{"compound": "HfGe2 on Si(111), with segregated In", "method": "ML-DFT-r2SCAN", "interfacial energy per unit area (γ_int) [J m⁻²]": 0.87}
{"compound": "Pd2Ga/InAlP2(001) Schottky junction", "method": "ML-DFT-r2SCAN", "interfacial energy per unit area (γ_int) [J m⁻²]": 0.79}
{"compound": "ScNi2/3C-SiC(110) Schottky junction", "method": "ML-DFT-r2SCAN", "interfacial energy per unit area (γ_int) [J m⁻²]": 1.62}
{"compound": "TaC/ZnO(0001) Schottky junction", "method": "ML-DFT-r2SCAN", "interfacial energy per unit area (γ_int) [J m⁻²]": -1.82}
{"compound": "HfIr3/GaAs(001) Schottky junction", "method": "ML-DFT-r2SCAN", "interfacial energy per unit area (γ_int) [J m⁻²]": 0.77}
{"compound": "ZrGe2/O-terminated diamond(001) Schottky junction", "method": "ML-DFT-r2SCAN", "interfacial energy per unit area (γ_int) [J m⁻²]": -4.40}
{"compound": "Pd2Si/ZnSe(110) Schottky junction", "method": "ML-DFT-r2SCAN", "interfacial energy per unit area (γ_int) [J m⁻²]": 1.25}
{"compound": "CuAl2/SiGe(001) Schottky junction", "method": "ML-DFT-r2SCAN", "interfacial energy per unit area (γ_int) [J m⁻²]": 0.99}
{"compound": "La2Ni3/GaSb(001) Schottky junction", "method": "ML-DFT-r2SCAN", "interfacial energy per unit area (γ_int) [J m⁻²]": -1.51}
{"compound": "Zr5Si3/InAs(001) Schottky junction", "method": "ML-DFT-r2SCAN", "interfacial energy per unit area (γ_int) [J m⁻²]": -0.10}
{"compound": "TaNi3/Si(111) Schottky junction", "method": "ML-DFT-r2SCAN", "interfacial energy per unit area (γ_int) [J m⁻²]": 0.04}
{"compound": "Ga/O-terminated diamond(110) Schottky junction", "method": "ML-DFT-r2SCAN", "interfacial energy per unit area (γ_int) [J m⁻²]": -0.90}
{"compound": "Rh2Si on In2AsP(110)", "method": "ML-DFT-r2SCAN", "interfacial energy per unit area (γ_int) [J m⁻²]": 0.83}
{"compound": "Ta5B6/4H-SiC(0001) Schottky junction", "method": "ML-DFT-r2SCAN", "interfacial energy per unit area (γ_int) [J m⁻²]": 2.40}
{"compound": "MoP on CdS(10-10)", "method": "ML-DFT-r2SCAN", "interfacial energy per unit area (γ_int) [J m⁻²]": 1.35}
{"compound": "V/4H-SiC(000-1) Schottky junction", "method": "ML-DFT-r2SCAN", "interfacial energy per unit area (γ_int) [J m⁻²]": 0.77}